Neural-network predictions for materials that may not exist:

With ML-r2SCAN meta-GGA, we obtain for MnNbCo2Cu8Si2 (space group P3m1, #156) a Young's modulus of 181 GPa.